# Properties predicted by machine learning for real and hypothetical materials

Q: What does ML-r²SCAN+rVV10 give for Pnma LaYO3(100) on I-42d AgAlTe2(101) (remark: this method failed a lab check)?
A: The work of separation is 1.05 J m-2.